Surrogate-model predictions

Compound & Theory & Remark & Work of separation [J/m²] \\
\hline
CuBSe2(101)/cubic ZnS(110) stack & ML-estimated r2SCAN+rVV10 & - & 0.5 \\
La(001)/Mo2N(001) (anti-anatase structure) interface & ML-estimated r2SCAN+rVV10 & this method has passed no lab check, and failed one on pairs that react & 2.53 \\
rhombohedral Al2O3(0001)/RuGa2(001) stack & ML-estimated r2SCAN+rVV10 & - & 1.52 \\
Ga(001)/AlAs(110) stack & ML-estimated r2SCAN+rVV10 & this method failed a lab check: work of separation & 0.91 \\